Estimated by a model fitted to DFT

At the estimated HSE06 level, Fe at a site normally held by Hf directly beside Ca substituting for Hf in monoclinic HfO2 shows a binding energy (positive if they attract) (Ca_Hf(0) + Fe_Hf(-1) → Ca_Hf–Fe_Hf(-1)) of 0.83 eV.
At the ML-HSE06 level, Ag on Al's site next to S on N's site in wurtzite AlN shows a fixed-charge binding energy for Ag_Al(-2) + S_N(+1) → Ag_Al–S_N(-1) of 1.68 eV.
At the ML-estimated HSE06 level, a nearest-neighbor pair of a Hf atom occupying a B site and C on the B site in c-BAs shows an association energy for C_B(+1) + Hf_B(+1) → C_B–Hf_B(+2) of -0.15 eV.
At the surrogate HSE06 hybrid DFT level, iron substituting for silicon complexed with vanadium in an interstitial position in low quartz (SiO2) shows a pair binding energy (Fe_Si′ + vanadium_i^{•} -> (Fe_Si-vanadium_i)^{×}, energy released on pairing) of 1.74 eV.
At the ML-estimated HSE06 level, a complex of Ge in place of one Sn atom and Zn substituting for Sn in rutile SnO2 shows an association energy for Ge_Sn(+1) + Zn_Sn(+1) → Ge_Sn–Zn_Sn(+2) of 0.14 eV.
According to estimated HSE06, a complex of a F_i interstitial and a Fe_i interstitial in germanium has a binding energy (positive if they attract) (F_i(-1) + Fe_i(+1) → F_i–Fe_i(0)) of 0.59 eV.
According to ML-estimated HSE06, an iodine atom occupying an oxygen site next to a Mo_Si substitution in Si2N2O in Cmc21 has a binding energy of the -2 complex of 0.65 eV.
At the ML-HSE06 level, a nearest-neighbor pair of an extra, interstitial Be atom and a Se_Si substitution in silicon shows a binding energy of the complex formed via Se_Si(+1) + Be_i(0) → Se_Si–Be_i(+1) of 0.79 eV.
According to ML-predicted HSE06, N on Sb's site next to interstitial C in zinc-blende GaSb in F-43m has a binding energy for all-neutral constituents of 1.34 eV.
At the surrogate HSE06 level, the Si_C substitutional defect as a nearest neighbour of Y substituting for Si in 4H-SiC shows a binding energy (positive if they attract) (Si_C(0) + Y_Si(0) → Si_C–Y_Si(0)) of 0.54 eV.
According to estimated HSE06, O on S's site next to Si on Mo's site in molybdenite (MoS2) in P63/mmc has an energy gain upon O_S(0) + Si_Mo(-1) → O_S–Si_Mo(-1) of 0.24 eV.
According to estimated HSE06, Mg on In's site next to Sc on Ga's site in CuAu-I ordered InGaAs2 (an ordered alloy) has a binding energy with the Fermi level at the conduction band's bottom of -0.01 eV.
At the estimated HSE06 level, a complex of a C atom occupying a N site and Cd in place of one Si atom in β-Si3N4 in P63/m shows a charge-neutral pair binding energy of 2.17 eV.
According to ML-estimated HSE06, the first-neighbour pair formed by a single As atom replacing Zr and a single Ga atom replacing Zr in monoclinic ZrO2 has a charge-neutral pair binding energy of 3.21 eV.
According to surrogate HSE06, the O interstitial next to Si occupying one Ga site in zinc-blende GaAs has a stabilization energy of the pair in Si_Ga(+1) + O_i(0) → Si_Ga–O_i(+1) of 0.32 eV.
At the ML-predicted HSE06 level, P on O's site next to interstitial K in rutile (TiO2) shows an energy gain upon P_O(+5) + K_i(+1) → P_O–K_i(+6) of -0.04 eV.
At the ML-estimated HSE06 level, one O atom in an interstitial position adjacent to a single O atom replacing P in zinc-blende GaP shows a binding energy with pair and constituents neutral of 0.82 eV.
According to ML-estimated HSE06, a La_In substitution paired with yttrium replacing an indium atom in zinc-blende InP has a Fermi-level-dependent binding energy at mid-gap of -0.04 eV.
According to ML-HSE06, a complex of indium in place of one hafnium atom and scandium replacing a hafnium atom in HfZrO4 in Pc (an ordered alloy) has a pair binding energy for a Fermi level at the conduction band's bottom of -0.13 eV.
At the estimated HSE06 level, a complex of C occupying one In site and an interstitial O atom at nearest-neighbour separation in bixbyite In2O3 shows a fixed-charge binding energy (q = +2) of 1.04 eV.
According to ML-estimated HSE06, Ga on Cd's site next to Nb on Cd's site in zinc-blende CdTe in F-43m has a binding energy (positive if they attract) (Fermi level at mid-gap) of -0.19 eV.
At the ML-predicted HSE06 level, the Ca-on-B substitution directly beside Mn substituting for B in cubic BN shows a fixed-charge binding energy (q = -1) of 0.56 eV.
At the estimated HSE06 level, the 1NN complex of one Zn atom in place of a host Mg atom with the B-on-Mg substitution in MgO in Fm-3m shows a binding energy of the complex formed via B_Mg(0) + Zn_Mg(0) → B_Mg–Zn_Mg(0) of 0.82 eV.
According to estimated HSE06, the Ca_Ge-V_Ge complex in rutile GeO2 has a binding energy (positive if they attract) (Ca_Ge(-2) + v_Ge(-3) → Ca_Ge–v_Ge(-5)) of -0.82 eV.
According to ML-HSE06, the nearest-neighbour configuration of Lu occupying one Al site and substitutional Fe on the Al site in alpha-Al2O3 in R-3c has a binding energy (positive if they attract) (between neutral defects) of 0.16 eV.
At the ML-predicted HSE06 level, the W_Ti substitutional defect immediately neighbouring Sc on the Ti sublattice in tetragonal SrTiO3 shows a pair binding energy at total charge +1 of 0 eV.
At the surrogate HSE06 level, a complex of Br on the O sublattice and the Cu_i defect at nearest-neighbour separation in litharge-type SnO shows an association energy for Br_O(+1) + Cu_i(+1) → Br_O–Cu_i(+2) of -0.15 eV.
According to estimated HSE06, Y on Ce's site next to interstitial Cl in ceria (CeO2) in Fm-3m has a pair binding energy (Y_Ce(0) + Cl_i(+1) → Y_Ce–Cl_i(+1)) of 0.88 eV.
According to ML-predicted HSE06, Cd on Ca's site next to La on Ca's site in alpha-CaF2 has a binding energy (positive if they attract) (between neutral defects) of 1.07 eV.